Estimated by a model fitted to DFT

crystal & functional & remark & result \\
\hline
orthorhombic Hf3AlN(001) on an orthorhombic Zr2Se(010) substrate & ML-predicted r2SCAN+rVV10 & - & ideal work of separation (W_sep) 2.8 J m-2 \\
trigonal Sc2C(0001) on a xenotime TbPO4(110) substrate & ML-predicted r2SCAN+rVV10 & this method failed a lab check: work of separation & ideal work of separation (W_sep) 2 J m-2 \\
P6422 TaSi2(10-10) on P2/c MgWO4(010) & ML-predicted r2SCAN+rVV10 & this method failed a lab check: work of separation & ideal work of separation (W_sep) 1.2 J m-2 \\
Co(0001) on Y-ended YB2(0001) (aluminium diboride structure) & ML-predicted r2SCAN+rVV10 & this method has passed no lab check, and failed one on pairs that react & separation work 3.4 J m-2 \\